Estimates, from a fitted model

Each compound, then its ML-estimated forbidden gap [eV]
Na0.1K0.9AsSe2 | 1.89
S2As5 | 1.70
Ca0.25Ba0.75PdF6 | 2.97
Cs2NbAgO4 | 3.54
Cu2MnGeO4 | 2.00
B6P0.9Si0.1 | 3.23
CaNdF5 | 9.69
Cs2AgTl0.44Sb0.56Br6 | 1.92
Ag2Al2Bi2Br8S3 | 2.01
Li0.64Ag0.36InTe2 | 1.25
Ag3NdO3 | 2.13
Cs2Sn3PdSe8 | 1.44
Sr4Ti2HfO10 | 3.40
K0.9Rb0.1F | 10.24
rubidium phosphide | 0.87
Rb1.92Tl0.08Eu4Ag4S9 (C2/m, No. 12) | 1.48